Estimates for ideal, clean interfaces

Formula	Functional	Remark	Result
Ca(001) on N-ended Ti3AlN(111) (antiperovskite structure)	ML-estimated r2SCAN+rVV10	this method has passed no lab check, and failed one on pairs that react	separation work 2.03 J/m2
Ta₃S₂ (010) (Aem2) covered by WC (10-11) (P-6m2)	ML-estimated r2SCAN+rVV10	-	ideal work of separation (W_sep) 1.73 J/m2
Sc (0001)/V-terminated V₂AlC (0001)	ML-estimated r2SCAN+rVV10	this method has passed no lab check, and failed one on pairs that react	separation work 3.92 J/m2
PtO₂ (010) (Pnnm) covered by TlBiTe₂ (0001) (R-3m)	ML-estimated r2SCAN+rVV10	-	ideal work of separation (W_sep) 1.19 J/m2
InF₃ (01-12) (R-3c) covered by TlI (010) (Cmcm)	ML-estimated r2SCAN+rVV10	-	ideal work of separation (W_sep) 0.41 J/m2
Pm-3m NbIr3(110) on Cmcm AgCuS(010)	ML-estimated r2SCAN+rVV10	this method failed a lab check: work of separation	ideal work of separation (W_sep) 3.18 J/m2
C2/m NbSb2(001) on P63/mmc AuSn(10-10)	ML-estimated r2SCAN+rVV10	-	ideal work of separation (W_sep) 1.85 J/m2
R-3 Mo3Te4(01-12) on P63/mmc Tc(0001)	ML-estimated r2SCAN+rVV10	-	ideal work of separation (W_sep) 1.55 J/m2
MoSi₂ (101) (I4/mmm) covered by Rh (100) (Fm-3m)	ML-estimated r2SCAN+rVV10	-	ideal work of separation (W_sep) 5.11 J/m2
C2/m Ti8Se3(001) on Fm-3m NaCl(110)	ML-estimated r2SCAN+rVV10	this method failed a lab check: work of separation	ideal work of separation (W_sep) 0.71 J/m2
InGaSb₂ (001) (P-4m2) [zincblende (100)] covered by TmTl (110) (Pm-3m)	ML-estimated r2SCAN+rVV10	this method failed a lab check: work of separation	ideal work of separation (W_sep) 1.5 J/m2
OsAs₂ (101) (Pnnm) covered by W (100) (Im-3m)	ML-estimated r2SCAN+rVV10	this method failed a lab check: work of separation	ideal work of separation (W_sep) 4.45 J/m2
SrWO₄ (001) (I4₁/a) covered by TbMg (100) (Pm-3m)	ML-estimated r2SCAN+rVV10	this method failed a lab check: work of separation	ideal work of separation (W_sep) 2.49 J/m2
IrP₃ (100) (Im-3) covered by RbF (100) (Fm-3m)	ML-estimated r2SCAN+rVV10	-	ideal work of separation (W_sep) 0.26 J/m2
BiGaO₃ (001) (Pcca) covered by MoO₂ (101) (P4₂/mnm)	ML-estimated r2SCAN+rVV10	this method failed a lab check: work of separation	ideal work of separation (W_sep) 1.67 J/m2
Ag₂O₃ (010) (Fdd2) covered by Ti₅Si₃ (10-10) (P6₃/mcm)	ML-estimated r2SCAN+rVV10	this method failed a lab check: work of separation	ideal work of separation (W_sep) 10.48 J/m2